Estimates, from a fitted model

# ML-estimated ε_0; ML-estimated hardness [HV]; ML-estimated forbidden gap [electronvolts]; ML-estimated Debye characteristic temperature [K]; ML-estimated thermal conductivity κ [W/(m K)]
Bi6WO12 (R-3) 58 360 2.77 232 1.02
Tl3SbSe3 34.2 59 1.26 107 0.318
Ca$_{0.7}$Y$_{0.3}$F$_{2.12}$ 8.0 240 10.51 466 4.49
PbSn$_{0.6}$Ti$_{0.4}$O$_{3}$ 690 420 3.26 312 2.27
EuLaO$_{3}$ 23.8 708 3.63 359 3.48
DyO$_{2}$ 13.4 787 4.98 419 5.2
AgHSeO$_{3}$ (No. 2) 9.2 170 3.47 205 0.79
Na5Mn2Cl9 6.2 67 4.89 260 1.31
Er3Ta4Cr7O31 15.4 746 1.65 357 2.70
Na$_{1.22}$Ag$_{0.78}$MoO$_{4}$ 8.4 230 3.44 277 1.36
Na$_{2}$BaS$_{2}$ 10.1 130 3.68 290 3.20
EuTiSbO6 22.4 900 3.28 465 5.2
Nb$_{2}$ZnEu$_{3}$O$_{9}$ 31.6 900 2.11 393 1.97
YSClO4 6.7 290 6.61 342 3.46
Ho$_{2}$LuO$_{4}$ 13.5 900 5.06 376 4.52
AgGeBO$_{4}$ 7.3 661 3.52 399 3.33
Sr3LaV3O12 11.0 480 3.27 379 1.91
LiAs(WO4)2 17.5 470 3.70 320 1.91
SiS$_{0.08}$O$_{1.92}$ (No. 136) 9.8 2500 7.95 1089 32.7
Sn$_{6}$VCa$_{3}$O$_{2}$F$_{19}$ 13.0 270 3.05 251 0.89
PdBiO$_{3}$ 26.0 545 0.67 299 2.81
Er4Ti(TeO)4 26.3 410 0.17 220 1.57
MgLa$_{2}$SiO$_{6}$ (No. 14) 20.2 1100 5.85 514 5.2
SrICl (No. 129) 8.7 58 5.85 182 0.86
SnTaTbTe$_{6}$ 26.5 160 0.27 164 0.91
BaF$_{3}$ 9.9 210 2.77 259 1.74
RbTa$_{0.2}$P$_{0.8}$O$_{3}$ 7.5 330 5.08 299 1.41
Pt$_{2}$YYbLa$_{2}$O$_{8}$ 20.0 900 1.81 349 2.88
Hf$_{3}$GeO$_{8}$ 18.9 1200 5.67 456 4.01
AgMgS$_{2}$O$_{8}$ 7.3 541 2.19 397 3.18
ScZr$_{3}$LaO$_{9}$ 29.0 1200 5.00 553 1.92
I$_{4}$Se 7.6 56 1.20 103 0.62